Estimated by a model fitted to DFT

With ML-estimated r2SCAN+rVV10, we obtain for a film of rhombohedral Bi (0001) on chalcopyrite CuInTe$_2$ (110) (remark: this method failed a lab check: work of separation) a work of separation of 0.3 J/m².
Calculations on Im-3m W(110) on F-43m BeTe(100) with ML-estimated r2SCAN+rVV10 (remark: this method failed a lab check: work of separation) yield a work of separation of 2.2 J/m².
Calculations on Pm-3m Ti3AlN(111) on Fm-3m Cu(111) with ML-estimated r2SCAN+rVV10 yield a work of separation of 3.7 J/m².
Calculations on the La (001)/Sc$_2$Si$_2$O$_7$ (110) interface with ML-estimated r2SCAN+rVV10 (remark: this method failed a lab check: a work of adhesion's change between two substrates) yield a work of separation of 1 J/m².
Calculations on a film of tetragonal Cs$_2$HgO$_2$ (110) on rhombohedral SmSI (0001) with ML-estimated r2SCAN+rVV10 yield a work of separation of 0.3 J/m².
Calculations on P6/mmm YSi2(11-20) on Pa-3 PtP2(100) with ML-estimated r2SCAN+rVV10 (remark: this method failed a lab check: work of separation) yield a work of separation of 1.6 J/m².
With ML-estimated r2SCAN+rVV10, we obtain for the Cu (111)/Mo$_2$B (101) interface (remark: this method has passed no lab check, and failed one on pairs that react) a work of separation of 3.6 J/m².
With ML-estimated r2SCAN+rVV10, we obtain for Fm-3m PtIn2(110) on I41/a HfGeO4(112) (remark: this method failed a lab check: work of separation) a work of separation of 1.4 J/m².
With ML-estimated r2SCAN+rVV10, we obtain for a film of CrB-type TaB (001) on tetragonal MnPd (101) a work of separation of 3.8 J/m².
With ML-estimated r2SCAN+rVV10, we obtain for a film of trigonal CaSb$_2$O$_6$ (10-12) on β-NaN$_3$ (01-12) a work of separation of 0.7 J/m².
With ML-estimated r2SCAN+rVV10, we obtain for a film of cubic CaS (100) on monoclinic ZnAs$_2$ (100) a work of separation of 0.4 J/m².
Calculations on P-6m2 TaN(10-10) on R-3m PtTe(0001) with ML-estimated r2SCAN+rVV10 yield a work of separation of 0.6 J/m².
Calculations on Im-3m Ta(100) on P4/mmm TiAlN2(001) [rock salt (100)] with ML-estimated r2SCAN+rVV10 yield a work of separation of 3.2 J/m².
Calculations on a film of hexagonal Hf$_2$S (0001) on cubic ScAl$_3$ (111) with ML-estimated r2SCAN+rVV10 yield a work of separation of 3.2 J/m².
Calculations on a film of anti-Ruddlesden–Popper Ca$_4$Bi$_2$O (001) on hexagonal TlInS$_2$ (0001) with ML-estimated r2SCAN+rVV10 yield a work of separation of 0.3 J/m².
With ML-estimated r2SCAN+rVV10, we obtain for a film of cubic LuS (100) on scheelite-type CaZnF$_4$ (101) (remark: this method failed a lab check: work of separation) a work of separation of 1.5 J/m².